Machine-learning estimates, not calculations

Compound, Symmetry, System, Method, Result
B1 MgO, -, single O vacancy and the K_i defect on neighbouring sites, estimated HSE06, binding energy (positive if they attract) (Fermi level at the conduction band's bottom) 0.77 eV
bixbyite In2O3, -, Lu on In's site next to interstitial H, ML-estimated HSE06, charge-neutral pair binding energy 0.09 eV
tetragonal SrTiO3, -, Sc replacing a Ti atom beside a Re_Sr substitution, ML-predicted HSE06, binding energy when E_F lies at the host's own trapped hole's level 0.28 eV
β-gallium(III) oxide, -, F dopant on an O site next to interstitial vanadium, ML-HSE06, "complex binding energy ((F_O–vanadium_i) (q = +1) formed from F_O (q = +1) + vanadium_i (q = 0), positive = bound) 0.14 eV"
monoclinic HfO2, -, rhenium replacing a hafnium atom next to a Sr_Hf substitution, ML-estimated HSE06, complex binding energy for total charge -1 0.7 eV
wurtzite GaN, P63mc, I substituting for N directly beside Al on the Ga sublattice, surrogate HSE06, "energy lowering upon pairing, Al_Ga(0) + I_N(0) → Al_Ga–I_N(0) 0.24 eV"
beta-Si3N4, P63/m, single Be atom replacing Si in the first coordination shell of the Sc_Si substitutional defect, ML-predicted HSE06, complex binding energy for total charge -1 0.88 eV
baddeleyite (ZrO2), -, nearest-neighbor pair of strontium on the zirconium site and silver at a zirconium site, ML-HSE06, pair binding energy for a Fermi level at the host's own trapped hole's level 0.4 eV